Properties predicted by machine learning for known or invented materials (not simulated directly):

a-HfO₂ with a largely disordered LaCd overlayer by ML-DFT (r2SCAN) (remark: a learned potential made the glass) -> unrelaxed work of separation 3.04 J/m2
W3N on amorphous HfO2 by ML-DFT (r2SCAN) (remark: a learned potential made the glass) -> unrelaxed work of separation 2.53 J/m2
a-ZrO₂ with a Bi₃Zr overlayer by ML-DFT (r2SCAN) (remark: a learned potential made the glass) -> unrelaxed work of separation 1.06 J/m2
a-SiO₂ with a LaNb overlayer by ML-DFT (r2SCAN) (remark: a learned potential made the glass) -> unrelaxed work of separation 2.32 J/m2
a-Al₂O₃ with a RuAu overlayer by ML-DFT (r2SCAN) (remark: a learned potential made the glass) -> unrelaxed work of separation 0.53 J/m2
Co3Al on amorphous ZrO2 by ML-DFT (r2SCAN) (remark: a learned potential made the glass) -> unrelaxed work of separation 2.15 J/m2
S on amorphous HfO2 by ML-DFT (r2SCAN) (remark: a learned potential made the glass) -> unrelaxed work of separation 1.76 J/m2
a-HfO₂ with a crystalline Mo₃NbC₄ overlayer, with 7 O/nm² at the interface by ML-DFT (r2SCAN) (remark: a learned potential made the glass) -> unrelaxed work of separation 2.62 J/m2
a-HfSiO₄ with a Hf₃Pt overlayer by ML-DFT (r2SCAN) (remark: a learned potential made the glass) -> unrelaxed work of separation 2.88 J/m2
a-HfO₂ with a CuTi₃ overlayer by ML-DFT (r2SCAN) (remark: a learned potential made the glass) -> unrelaxed work of separation 3.78 J/m2
a-SiO₂ with a Bi₃Lu overlayer by ML-DFT (r2SCAN) (remark: a learned potential made the glass) -> unrelaxed work of separation 0.25 J/m2
a-Al₂O₃ with a crystalline HfCuC₂ overlayer, with 2 O/nm² at the interface by ML-DFT (r2SCAN) (remark: a learned potential made the glass) -> unrelaxed work of separation 2.98 J/m2
a-HfO₂ with an Al₃Cu overlayer by ML-DFT (r2SCAN) (remark: a learned potential made the glass) -> unrelaxed work of separation 1.97 J/m2
a-Al₂O₃ with a largely disordered Ir₃La overlayer, with 4.5 O/nm² at the interface by ML-DFT (r2SCAN) (remark: a learned potential made the glass) -> unrelaxed work of separation 2.66 J/m2
crystalline Mo3ScN4 on amorphous ZrO2 with 2 O/nm² between them by ML-DFT (r2SCAN) (remark: a learned potential made the glass) -> unrelaxed work of separation 3.65 J/m2
a-Al₂O₃ with a crystalline AlMo overlayer, with 7 O/nm² at the interface by ML-DFT (r2SCAN) (remark: a learned potential made the glass) -> unrelaxed work of separation 2.11 J/m2
a-HfSiO₄ with a crystalline Pt₃Ti overlayer by ML-DFT (r2SCAN) (remark: a learned potential made the glass) -> unrelaxed work of separation 1.89 J/m2
a-HfO₂ with a crystalline VC overlayer by ML-DFT (r2SCAN) (remark: a learned potential made the glass) -> unrelaxed work of separation 1.23 J/m2
a-HfO₂ with a BiNb overlayer by ML-DFT (r2SCAN) (remark: a learned potential made the glass) -> unrelaxed work of separation 0.23 J/m2
a-HfO₂ with a largely disordered CdSc overlayer, with 4.5 O/nm² at the interface by ML-DFT (r2SCAN) (remark: a learned potential made the glass) -> unrelaxed work of separation 3.98 J/m2
a-Al₂O₃ with a crystalline HfV overlayer, with 4.5 O/nm² at the interface by ML-DFT (r2SCAN) (remark: a learned potential made the glass) -> unrelaxed work of separation 2.87 J/m2
a-ZrO₂ with a Lu₃Ru overlayer by ML-DFT (r2SCAN) (remark: a learned potential made the glass) -> unrelaxed work of separation 4.25 J/m2
a-SiO₂ with a V₃Ba overlayer by ML-DFT (r2SCAN) (remark: a learned potential made the glass) -> unrelaxed work of separation 2.18 J/m2
largely disordered LaTa on amorphous Al2O3 with 7 O/nm² between them by ML-DFT (r2SCAN) (remark: a learned potential made the glass) -> unrelaxed work of separation 2.76 J/m2
a-Al₂O₃ with a NbV overlayer, with 7 O/nm² at the interface by ML-DFT (r2SCAN) (remark: a learned potential made the glass) -> unrelaxed work of separation 1.96 J/m2
a-HfSiO₄ with a crystalline Ti₃ScN₄ overlayer, with 2 O/nm² at the interface by ML-DFT (r2SCAN) (remark: a learned potential made the glass) -> unrelaxed work of separation 2.19 J/m2
a-ZrO₂ with a Nb₃Fe overlayer by ML-DFT (r2SCAN) (remark: a learned potential made the glass) -> unrelaxed work of separation 3.34 J/m2
a-HfO₂ with a crystalline V₃Ru overlayer by ML-DFT (r2SCAN) (remark: a learned potential made the glass) -> unrelaxed work of separation 3.28 J/m2
a-Al₂O₃ with a crystalline TaZrN₂ overlayer by ML-DFT (r2SCAN) (remark: a learned potential made the glass) -> unrelaxed work of separation 1.06 J/m2
a-ZrO₂ with a CuZr overlayer by ML-DFT (r2SCAN) (remark: a learned potential made the glass) -> unrelaxed work of separation 3.72 J/m2
a-Al₂O₃ with a largely disordered Ni₃Ca overlayer by ML-DFT (r2SCAN) (remark: a learned potential made the glass) -> unrelaxed work of separation 2.98 J/m2
a-ZrO₂ with a largely disordered SrZr overlayer by ML-DFT (r2SCAN) (remark: a learned potential made the glass) -> unrelaxed work of separation 3.89 J/m2